Estimated by a model fitted to DFT

When R-3m BaSiF6(10-10) on Fm-3m KCl(100) is calculated with ML-estimated r2SCAN+rVV10, the work of separation is 0.22 J/m².
When the yttrium fluorosulfide (0001)/bismuth phosphate (0001) interface is calculated with ML-estimated r2SCAN+rVV10, the work of separation is 1.25 J/m².
When the platinum(111)/LaCu2(10-10) interface is calculated with ML-estimated r2SCAN+rVV10, the work of separation is 4.12 J/m².
When the LiC(011)/barium metasilicate (001) interface is calculated with ML-estimated r2SCAN+rVV10, the work of separation is 0.67 J/m².
When the Ru7B3(11-20)/Ti2GaN(0001) interface is calculated with ML-estimated r2SCAN+rVV10, the work of separation is 5.88 J/m².
When P63/mmc PdTe(10-11) on Pmn21 AgCd2GaS4(010) is calculated with ML-estimated r2SCAN+rVV10 (remark: this method failed a lab check: work of separation), the work of separation is 0.79 J/m².
When the Ba2Nb5O9(001)/xenon difluoride (101) interface is calculated with ML-estimated r2SCAN+rVV10 (remark: this method failed a lab check: work of separation), the work of separation is 4.04 J/m².
We ran ML-estimated r2SCAN+rVV10 on Cu(001) on InTaO4(010) (wolframite structure) (remark: this method failed a lab check: a work of adhesion's change between two substrates) and found that its work of separation is 1.47 J/m².